Rough figures, taken from calculations and perturbed at random.

For C on N's site next to interstitial H in wurtzite AlN (P63mc), the (0/2−) charge transition level above the VBM expected from approximate PBE0 is 5.08 eV.
If approximate HSE06 is used for Ca$_{Hf}$–Nb$_{Hf}$ in baddeleyite-type HfO$_2$ (remark: the host may rearrange around Ca_Hf–Nb_Hf(+1)), the resulting metastable (+/0) charge transition level below the CBM is about 4.12 eV.
The table lists the approximate r2SCAN ΔE$_{seg}$ (bulk Ge → interface) for N substituting for Ge or Si at the interface of Ge grown on Si$_{0.25}$Ge$_{0.75}$(001) (sheet concentration of 0.79×10¹⁴ atoms/cm²) (remark: another sort of site lies lower; the alloy is an ordered stand-in) as -0.12 eV.
The approximate r2SCAN+rVV10 with HSE06 band edges functional places the ΔE$_v$ (bottom layer relative to the top layer) for the 2D heterostructure HfS$_2$/MoO$_3$ (remark: unreliable, as it has next to no gap; this method failed a lab check: barrier for holes) at about -2.29 eV.
Applied to migration of the Ge interstitial in β-Ga$_2$O$_3$ (C2/m, q=+2), approximate r2SCAN gives the activation barrier for 3D migration (upper bound) as 2.2 eV.
Within the approximate r2SCAN approximation, the ΔE$_{seg}$ (bulk Si → interface) for As_Ge or As_Si at the interface between Si and the Si$_{0.75}$Ge$_{0.25}$(001) substrate (sheet concentration of 1.66×10¹⁴ atoms/cm²) (remark: the alloy is an ordered stand-in) takes the value -0.05 eV.
Q: What is the approximate r2SCAN GB segregation free energy for Fe in Ni at 600 K? A: about 0.3 eV.
